Estimates, from a fitted model

For each compound: ML-estimated average atomic volume [Å^3]; ML-estimated enthalpy of formation [eV/atom]; ML-estimated tensile modulus [gigapascals]; ML-estimated linear thermal expansion coefficient [10⁻⁶/K]; ML-estimated compression modulus [GPa]
LaCoSn3 is 23.2 -0.52 100 14 78
MnAsH6BO4F is 9.59 -1.4 45.6 19 41.6
FeGe4H2N4 [C2/c] is 13.55 -0.06 101 11 55
Cs2MnF4 is 20.1 -3.0 40.7 24 36.8
MgP2H4O8 is 9.68 -2.1 79 18 45.5
TbFe2As2IO9 is 14.98 -1.9 88 7.0 77
In5Mo4BrO16 is 14.05 -1.9 112 10 100
Cs4CoCuBr8 is 36.2 -1.5 15.7 30 13.2